Machine-learning estimates, not calculations

ML-estimated HSE06 run on β-Si3N4, vacancy on the N sublattice directly beside Be at a site normally held by Si finished: binding energy of the pair in charge state +1 = 3.72 eV
estimated HSE06 run on beta-Ga2O3 (C2/m), iron on the gallium site beside iron at a gallium site finished: binding energy (positive if they attract) (Fermi level at the conduction band's bottom) = -0.33 eV
ML-HSE06 run on monoclinic HfO2, F_O substitution next to interstitial Cu finished: energy gain upon F_O(+1) + Cu_i(+2) → F_O–Cu_i(+3) = -0.42 eV
surrogate HSE06 run on hexagonal La2O3, Ti on La's site next to a vacancy of O finished: pair binding energy at total charge -3 = 0.48 eV
ML-HSE06 run on cubic GaAs, Te on As's site next to interstitial C finished: equilibrium binding energy at the valence band's top = -0.06 eV
estimated HSE06 run on bixbyite In2O3, first-neighbour pair formed by Ca substituting for In and one Li atom in place of a host In atom finished: binding energy (positive if they attract) (Fermi level at the conduction band's bottom) = -0.73 eV
ML-predicted HSE06 run on In0.5Ga0.5As, with In and Ga in alternate (001) planes (the real alloy is mostly random), substitutional Cd on the In site paired with substitutional Ti on the In site at nearest-neighbour distance finished: binding energy (positive if they attract) (Cd_In(-1) + Ti_In(+1) → Cd_In–Ti_In(0)) = 0.28 eV
ML-estimated HSE06 run on alpha-GaN, F_N-N_i pair finished: binding energy (Fermi level at the conduction band's bottom) = 2.24 eV
estimated HSE06 run on germanium, nearest-neighbour pair of interstitial Li and a single Bi atom replacing Ge finished: fixed-charge binding energy (q = 0) = 0.06 eV
ML-estimated HSE06 run on α-quartz SiO2 (P3221), O at a site normally held by Si in the first coordination shell of the C_Si substitutional defect finished: pair binding energy for a Fermi level at mid-gap = 1.07 eV
ML-predicted HSE06 run on c-BN, substitutional silver on the boron sublattice next to sulfur substituting for nitrogen finished: charge-neutral pair binding energy = 5.77 eV
ML-predicted HSE06 run on wurtzite ZnO (P63mc), iron in place of one zinc atom next to a Be_i interstitial finished: binding energy (positive if they attract) (Fe_Zn(0) + Be_i(+2) → Fe_Zn–Be_i(+2)) = 0.25 eV
ML-predicted HSE06 run on HfZrO4 (Pc), Ag_Zr-La_Hf pair, an ordered alloy finished: binding energy (positive if they attract) (Ag_Zr(-3) + La_Hf(-1) → Ag_Zr–La_Hf(-4)) = -0.18 eV
ML-HSE06 run on 2H-WS2 (P63/mmc), Zn_W substitutional defect directly beside Li occupying one W site finished: fixed-charge binding energy for Li_W(-1) + Zn_W(-2) → Li_W–Zn_W(-3) = 0.13 eV
estimated HSE06 run on SiGe, ordered as zinc blende (the real alloy is random), Sb atom occupying a Si site next to a H interstitial finished: binding energy with pair and constituents neutral = 1.46 eV
ML-estimated HSE06 run on zinc-blende GaP (F-43m), Ti_Ga-V_Ga pair finished: binding energy (positive if they attract) (Ti_Ga(+1) + v_Ga(-2) → Ti_Ga–v_Ga(-1)) = 0.99 eV